Provenance: each value below was estimated by a machine-learned model emulating the named method, and none was calculated or measured. Some random noise has been added.

The segregation energy (energy change on moving the dopant from inside the semiconductor to its most stable interface site) that estimated r2SCAN assigns to the Na/Si(001) interface with an interstitial O atom (remark: an idealized interface) is about -1.83 eV.
For C substituting for Si at the buried interface of amorphous Y0.6B0.4O1.5-covered Si(001) (remark: an idealized interface; a learned potential made the glass), we find the estimated r2SCAN segregation energy (minimum dopant energy over interface sites minus its energy within the semiconductor) to be -1.7 eV.
Estimated r2SCAN puts the best-site segregation energy (interface minus semiconductor interior) for interstitial Pd at the interface between amorphous Al0.6Nd0.4O1.5 and Si(001) (remark: an idealized interface; a learned potential made the glass) at -0.5 eV.
Question: For interstitial Al at the interface of Ge(111) with an overlayer of PtGe2 (remark: an idealized interface), what is the segregation energy per atom (most stable interface position minus a position inside the semiconductor) in estimated r2SCAN? Answer: -3.1 eV.
The segregation energy (energy change on moving the dopant from inside the semiconductor to its most stable interface site) obtained with estimated r2SCAN for one Al atom in an interstitial position at the interface that Ge(110) forms with Zr5Ge3 (remark: an idealized interface) is -2.7 eV.
For reference, the estimated r2SCAN segregation energy per atom (most stable interface position minus a position inside the semiconductor) for a single Pd interstitial at the boundary between Ge(111) and a film of Lu3Si5 (remark: an idealized interface) is about -2.62 eV.
Modelling the Al_i defect at an interface site in the Yb3Si5 (AlB2 type with ordered vacancies)/SiGe(001) stack (remark: an idealized interface) with estimated r2SCAN, one finds that the best-site segregation energy (interface minus semiconductor interior) is -2.4 eV.
The estimated r2SCAN data give the segregation energy (final minus initial energy as the dopant leaves the semiconductor interior for the best interface site) for Sb at a site normally held by Si at the SiGe(110) face beneath a layer of YSi (remark: an idealized interface) as -0.7 eV.
In this work, the segregation energy (final minus initial energy as the dopant leaves the semiconductor interior for the best interface site) for an extra C atom between lattice sites sitting between the YRh5 film and the Si(110) surface (remark: an idealized interface) at the estimated r2SCAN level is -2.3 eV.
Checked the estimated r2SCAN dopant segregation energy (best interface site relative to the semiconductor interior, negative if the interface is preferred) for the Rh2Si/Si(110) interface with one Cr atom in an interstitial position (remark: an idealized interface) and got -1.08 eV.
In estimated r2SCAN, the dopant segregation energy (best interface site relative to the semiconductor interior, negative if the interface is preferred) associated with Zn on the Si sublattice sitting between the ZrGe2 (C49) film and the SiGe(110) surface (remark: an idealized interface) is about -0.62 eV.
For an interstitial Ta atom at the junction of Yb3Ge5 and Ge(001) (remark: an idealized interface), the interface segregation energy expected from estimated r2SCAN is about -2.10 eV.
Within estimated r2SCAN, the segregation energy (negative when the best interface site is more stable than a site inside the semiconductor) for an interstitial Zr atom at the plane of contact between amorphous La0.9Ga0.1O1.5 and SiGe(001) (remark: an idealized interface; a learned potential made the glass) comes to about -5.3 eV.
If you need the segregation energy (best interface site versus semiconductor bulk, negative values favour pile-up) for interstitial Fe at the buried interface of Ru2Si-covered SiGe(110) (remark: an idealized interface), estimated r2SCAN gives about -1.57 eV.
Within the estimated r2SCAN approximation, the best-site segregation energy for W at an interstitial site at the interface of Si(111) with an overlayer of Hf3Si2 (remark: an idealized interface) takes the value -2.8 eV.
The solute segregation energy (energy with the dopant at its preferred interface site less that with it in the semiconductor) obtained with estimated r2SCAN for an extra H atom between lattice sites at the plane of contact between Pd2Ge and Si(111) (remark: an idealized interface) is -0.18 eV.
Checked the estimated r2SCAN interface segregation energy (referenced to the dopant inside the semiconductor, negative if the best interface site attracts it) for Sb at a site normally held by Si at the interface of Si(111) with an overlayer of Ni3Ge (Cu3Au type) (remark: an idealized interface) and got about -0.4 eV.
In the case of In on the Ge sublattice at the plane of contact between AuCu and Ge(110) (remark: an idealized interface), the segregation energy per atom (most stable interface position minus a position inside the semiconductor) from estimated r2SCAN is -1.3 eV.
